- Ba₂MgGeS₄ in Pmn2₁, no. 31: ML-r2SCAN (remark: without LO-TO splitting) maximum zone-center phonon frequency (no LO-TO splitting) 366 cm⁻¹
- CoPt(001)/tetragonal BaTiO₃(100) interface: ML-r²SCAN+rVV10 (remark: this method failed a lab check) work of separation per unit area 2.28 J/m2
- Gd2TiO4Te in R-3m, at 300 K: ML-r2SCAN isotopically pure lattice thermal conductivity 4.4 W/(m K)
- Ba₂NiSeO₆ in R-3m, no. 166: ML-HSE06 clamped-ion dielectric permittivity ε(∞) 3.92
- melt-quenched amorphous Fe–Si–B (59 at.% Fe, 9 at.% Si and 32 at.% B): ML-r2SCAN (remark: a learned potential made the glass) formation energy -0.05 eV per atom
- Cd₂Au₂S₃ in F222, no. 22: ML-r²SCAN and r²SCAN+rVV10 static relative permittivity 10.3
- Sm₂GaGe₂ in P4/mbm, no. 127: ML-r2SCAN plasma energy ħω_p (r2SCAN) 3.51 eV
- barium chromate in I4₁/amd, no. 141: ML-r²SCAN+U clamped-ion dielectric permittivity ε(∞) 3.24
- In4HfS8 in P2/m: ML-r2SCAN r2SCAN electronic dielectric constant 6.80
- crystalline Nb₃Pd on top of a-ZrO₂, with 4.5 interfacial O atoms per nm²: ML-r2SCAN (remark: a learned potential made the glass; this method failed a lab check) effective workfunction Φ_eff 3.87 eV
- melt-quenched amorphous AlHfYOx (Al:Hf:Y = 56:25:19): ML-r²SCAN+rVV10 (remark: a learned potential made the glass) density 5.47 g/cc
- Li₂CoF₅ in C2/c, no. 15: ML-HSE06 estimated Eg 4.23 eV
- amorphous Sb13P6Te72Se9: ML-r²SCAN+rVV10 (remark: a learned potential made the glass) Young's modulus 19.8 GPa
- K₄CaNb₂Ga₂P₆ in P6₃/mmc, no. 194, missing Ga atom (v_Ga), Δμ at the growth limit of lowest defect ΔHf: ML-r²SCAN with HSE06 band edges (remark: further charges may be stable) formation energy ΔEf with the Fermi level at the center of the bandgap 1.59 eV
- ZnAu₂F₈ in P2₁/c, no. 14, (010) slab, from the bulk band edges: ML-HSE06 IP 10.74 eV
- Ni2TiTe2 in Pnma: ML-r2SCAN bulk modulus B0 34.0 GPa
- AcMn₂NbO₈ in Cm, no. 8: ML-r²SCAN+U hole effective mass mp* 3.7 mₑ
- ScZn₂Al in Cmcm, no. 63, (131) slab: ML-RPBE adsorption energy of atomic hydrogen at the GGA-RPBE level -0.32 eV
- Fm-3m Au(111) on I-4 ZnIn2Se4(100): ML-r²SCAN+rVV10 (remark: this method failed a lab check) work of separation per unit area 0.81 J/m2
- Y₂Mg₂Zr₂Cu₉Pd₉ in P2/m, no. 10, (31-1) slab: ML-r2SCAN electron work function 4.09 eV
- Fe(110) on SiC(10−10) (4H structure): ML-r²SCAN+rVV10 with HSE06 band edges Schottky barrier Φn 1.52 eV
- Rb3Zn3InAs4S21 in P3m1, temperature: 300: ML-r²SCAN+rVV10 κL (avg., isotopically pure, 300 K, r2SCAN-BTE) 0.41 W/(m K)
- arsenene monolayer contacted by Os(0001): ML-r²SCAN+rVV10 work of adhesion W_adh for rigid separation 1.97 J/m2
- I4/mcm Cr5B3(001) on P21 HfZrO4(102) [ferroelectric hafnia (210)]: ML-r²SCAN+rVV10 (remark: this method failed a lab check) work of separation per unit area 2.38 J/m2
- melt-quenched amorphous SiYOx (Si:Y = 57:43): ML-r²SCAN+rVV10 (remark: a learned potential made the glass) formation energy -3.37 eV per atom
- amorphous Ni45Ge25W18P12 oxide: ML-r²SCAN+rVV10 (remark: a learned potential made the glass) Young's modulus 59 GPa
- MgCdBe₂S₄ in Cm, no. 8: ML-r²SCAN+rVV10 (remark: without LO-TO splitting) maximum zone-center phonon frequency (no LO-TO splitting) 556 cm⁻¹
- amorphous SiO2/HfO2 with an oxide layer of 75% Po and 25% Dy: ML-r2SCAN (remark: a learned potential made the glass; this method failed a lab check; the HfO2 is largely crystalline) threshold voltage shift ΔVth -0.785 V
- junction between KNbO₃ and La₀.₅Bi₀.₅Al₀.₂₅Sc₀.₇₅O₃, strained to SrHf₀.₇₅Ti₀.₂₅O₃ (001): an ML model of a dielectric-dependent hybrid + SOC (remark: this method failed a lab check) Ev(KNbO₃) - Ev(La₀.₅Bi₀.₅Al₀.₂₅Sc₀.₇₅O₃) -0.54 eV
- Zr2Mn2In2GaMoN9 in P3: ML-r2SCAN formation enthalpy -0.72 eV per atom
- Cu(001) on a Sr-terminated SrZrO₃(010) substrate: ML-r²SCAN+rVV10 with HSE06 band edges Schottky barrier Φn 1.88 eV
- amorphous Sb39Se61: ML-r²SCAN+rVV10 (remark: a learned potential made the glass) formation energy -0.18 eV per atom